Learned estimates of DFT results for materials that may not exist (not simulated directly).

Ta3Zr5 (space group Fdd2) was studied in ML-r²SCAN, where its ΔHf equals 0.1 eV per atom.
Ti on Ta's site in SrTaF7 (space group P21/m) was studied in ML-r2SCAN with HSE06 band edges (remark: further charges may be stable), where its (0/-1) CTL above the VBM equals 2.4 eV.
Within ML-HSE, Ce4Ge2Br5 (space group Imm2) is found to have an estimated bandgap energy of 0.0 eV.
Within ML-r2SCAN with HSE06 band edges, a LaZn4 contact to AlGaAs2(110) (remark: this method failed a lab check) is found to have a φBn of 0.8 eV.
Ni with Re in solid solution (800 K) was studied in ML-r²SCAN, where its Gibbs free energy of grain boundary segregation equals -0.2 eV.
non-crystalline Zr0.52Si0.26Hf0.22O2 was studied in ML-r2SCAN+rVV10 (remark: a learned potential made the glass), where its Young's modulus equals 117 GPa.
Within ML-r²SCAN, Ti8MnGa2 (space group Immm) is found to have a ΔHf of -0.2 eV per atom.
Within ML-HSE, K4Ga3Si3O12Cl (space group P-43n) is found to have an ε_inf of 2.3.
Within ML-r2SCAN+rVV10 with HSE06 band edges, P4mm BaTiO3(100) on I-42d AgGaS2(101) is found to have a valence band discontinuity ΔEv (positive if higher in the film) of -1.9 eV.
Within ML-r2SCAN+rVV10 with HSE06 band edges, a rock-salt NaI(100)/tetragonal ZnGa2Te4(001) junction is found to have a valence band discontinuity ΔEv (positive if higher in the film) of -1.8 eV.
Within ML-HSE, the point defect Co_Mn in Ga7MnO12 (space group P-1) (remark: further charges may be stable) is found to have a (+1/0) CTL above the VBM of 0.3 eV.
Sr2MgGa4Sn3 (space group R-3m) was studied in ML-r²SCAN, where its ħω_p equals 4.0 eV.
Within ML-r²SCAN, Ca2InScS5 (space group Cmc21) is found to have an average electron effective mass of 0.8 m_e.
Within ML-r2SCAN+rVV10 with HSE06 band edges, orthorhombic YAlO3(001) covered by tetragonal Nb4O5(100) (remark: this method failed a lab check) is found to have a φBn of 3.4 eV.
Within ML-r2SCAN+rVV10 with HSE06 band edges, Fm-3m KCl(100) on F-43m ZnS(111)A is found to have a valence band discontinuity ΔEv (positive if higher in the film) of -2.4 eV.
a (131)-oriented Y2CoSn4 surface (space group Amm2) was studied in an ML model of the study of adsorption in HSE06 (starting from r2SCAN+rVV10's structures), where its E_ads of CO (HSE06) equals -2.0 eV.